Surrogate-model predictions

compound & functional & remark & interfacial work of separation [J/m2] \\
\hline
Nb$_{3}$Te (110) (Pm$\bar{3}$n)/Rb$_{2}$S (110) (Fm$\bar{3}$m) stack & estimated r2SCAN+rVV10 & this method failed a lab check: work of separation & 1.32 \\
Pt$_{3}$Ge$_{2}$ (001) (Pnma)/Al (111) (Fm$\bar{3}$m) stack & estimated r2SCAN+rVV10 & - & 2.23 \\
AgMg(110) on Li2O(111) (antifluorite structure) & estimated r2SCAN+rVV10 & this method failed a lab check: a work of adhesion's change between two substrates & 0.55 \\
Co$_{2}$MnGe (110) (Fm$\bar{3}$m)/ZnAl$_{2}$O$_{4}$ (110) (Fd$\bar{3}$m) stack & estimated r2SCAN+rVV10 & this method failed a lab check: work of separation & 1.73 \\
PrCd (100) (Pm$\bar{3}$m)/Au (100) (Fm$\bar{3}$m) stack & estimated r2SCAN+rVV10 & - & 3.02 \\
film of Cd (0001) on CaWO$_{4}$ (112) (scheelite type) & estimated r2SCAN+rVV10 & this method failed a lab check: a work of adhesion's change between two substrates & 0.44 \\
BaAl$_{2}$O$_{4}$ (0001) (P6$_{3}$22)/PbSb$_{2}$O$_{6}$ (11$\bar{2}$0) (P$\bar{3}$1m) stack & estimated r2SCAN+rVV10 & - & 1.95 \\
Ta$_{2}$AlC (0001) (P6$_{3}$/mmc)/PdGe (011) (Pnma) stack & estimated r2SCAN+rVV10 & - & 3.59 \\
P4/mbm Hf3Si2(111) on Cmcm ScGe2(010) & estimated r2SCAN+rVV10 & - & 3.28 \\
CuInSe$_{2}$ (103) (I$\bar{4}$2d)/CuAlSe$_{2}$ (103) (I$\bar{4}$2d) stack & estimated r2SCAN+rVV10 & - & 1.32 \\
NbSb$_{2}$ (20$\bar{1}$) (C2/m)/LaMg (100) (Pm$\bar{3}$m) stack & estimated r2SCAN+rVV10 & - & 2.21 \\
Cr$_{3}$Si (110) (Pm$\bar{3}$n)/Si$_{3}$Ge (112) (P$\bar{4}$m2) [diamond structure (110)] stack & estimated r2SCAN+rVV10 & this method failed a lab check: work of separation & 4.6 \\
TiIr$_{3}$ (110) (Pm$\bar{3}$m)/B$_{13}$C$_{2}$ (01$\bar{1}$2) (R$\bar{3}$m) stack & estimated r2SCAN+rVV10 & - & 4.95 \\
Bi (0001) (R$\bar{3}$m)/ScAl$_{3}$ (100) (Pm$\bar{3}$m) stack & estimated r2SCAN+rVV10 & - & 0.82 \\
CaCO$_{3}$ (10$\bar{1}$1) (R$\bar{3}$c)/Pb$_{3}$O$_{4}$ (110) (Pbam) stack & estimated r2SCAN+rVV10 & - & 0.62 \\
Fe$_{2}$O$_{3}$ (0001) (R$\bar{3}$c)/AlSb (111)A (F$\bar{4}$3m) stack & estimated r2SCAN+rVV10 & - & 2.03 \\
TiB$_{2}$ (10$\bar{1}$2) (P6/mmm)/Ti (10$\bar{1}$0) (P6$_{3}$/mmc) stack & estimated r2SCAN+rVV10 & - & 6.06 \\
Nb$_{2}$AlC (0001) (P6$_{3}$/mmc)/YB$_{4}$ (100) (P4/mbm) stack & estimated r2SCAN+rVV10 & - & 3.21 \\
CuAlSe$_{2}$ (110) (I$\bar{4}$2d)/TiNb$_{3}$O$_{6}$ (10$\bar{1}$1) (R$\bar{3}$) stack & estimated r2SCAN+rVV10 & - & 1.23 \\
P4132 Ta3Al2C(110) on Pm-3m BaZrO3(110) & estimated r2SCAN+rVV10 & this method failed a lab check: work of separation & 1.92 \\
Fm-3m PbF2(111) on F-43m CdSe(111)A & estimated r2SCAN+rVV10 & - & 0.66 \\
P63/mmc NiSb(10-10) on Fm-3m Cu(111) & estimated r2SCAN+rVV10 & - & 1.78 \\
PaAs (100) (Fm$\bar{3}$m)/Fe$_{2}$B (101) (I4/mcm) stack & estimated r2SCAN+rVV10 & - & 3.42 \\
P-62m Pd2Si(10-10) on I-43d Cu15Si4(100) & estimated r2SCAN+rVV10 & - & 2.9 \\